ML-r²SCAN predicts that CaO7SrTa2 (space group Immm, #71) has a single-crystal elastic constant C66 of 90.3 GPa.
ML-r²SCAN predicts that PdZn (space group P4/mmm, #123) has a single-crystal elastic constant C66 of 58.7 GPa.
ML-r²SCAN+U predicts that Mg14NiVO16 (space group P4/mmm) has a single-crystal elastic constant C66 of 148.0 GPa.
ML-r²SCAN gives CaNb2Ga4Si2Ni2 (space group I4mm) a single-crystal elastic constant C66 of 88.6 GPa.
ML-r²SCAN predicts that Fe4In8Th (space group I4/mmm, #139) has a single-crystal elastic constant C66 of 38.5 GPa.
ML-r²SCAN predicts that Ge2SnY5 (space group I4/mcm, #140) has a single-crystal elastic constant C66 of 37.8 GPa.
ML-r²SCAN gives Ca3GaHf3 (space group C2/m, #12) a single-crystal elastic constant C66 of 27.0 GPa.
ML-r²SCAN predicts that V4Zn3In8Sn3Au2 (space group C2) has a single-crystal elastic constant C66 of 40.3 GPa.
ML-r²SCAN gives Fe4MnPd3Rh3Zn (space group P4/mmm, #123) a single-crystal elastic constant C66 of 90.7 GPa.
ML-r²SCAN gives Ag4AlSn (space group Amm2, #38) a single-crystal elastic constant C66 of 27.5 GPa.
ML-r²SCAN gives CuTi8 (space group I4/mmm) a single-crystal elastic constant C66 of 22.3 GPa.
ML-r²SCAN gives Rb7Al(CO3)2(HCO3)2F4 (space group P-1, #2) a single-crystal elastic constant C66 of 12.2 GPa.